Machine-learning estimates, not calculations

compound  functional  remark  work of separation [J/m²]
CuPd(110) on LaInO3(100) (orthorhombic perovskite structure)  ML-r²SCAN+rVV10  this method failed a lab check: a work of adhesion's change between two substrates  1.5
orthorhombic PdSi(111) on top of orthorhombic Pd2B(010)  ML-r²SCAN+rVV10  -  2.6
fcc Ag(111) on top of hexagonal SrAg5(11-21)  ML-r²SCAN+rVV10  -  1.9
Cd(0001) in contact with CrB-type VB(111)  ML-r²SCAN+rVV10  this method has passed no lab check, and failed one on pairs that react  1.9
tetragonal HfH2(101) on top of η′-Cu6Sn5(001)  ML-r²SCAN+rVV10  -  1.9
cubic LiBr(100) on top of hexagonal BaAgP(10-10)  ML-r²SCAN+rVV10  -  0.4
Pmmn Cu3Al(021) on P63/mmc Be(10-11)  ML-r²SCAN+rVV10  -  3.1
C2/c LaNbO4(22-1) on P-3m1 SnSe2(0001)  ML-r²SCAN+rVV10  -  0.5
Pmmn Cu3Al(001) on Pm-3m Pd3Sn(111)  ML-r²SCAN+rVV10  -  2.9
cubic Ti2C(100) on top of tetragonal PaAs2(001)  ML-r²SCAN+rVV10  -  2.1
P6/mmm LaZn5(0001) on Pm-3m LaSn3(110)  ML-r²SCAN+rVV10  -  1.8
tetragonal V8N(100) on top of tetragonal ZnSnAs2(110)  ML-r²SCAN+rVV10  this method failed a lab check: work of separation  3.2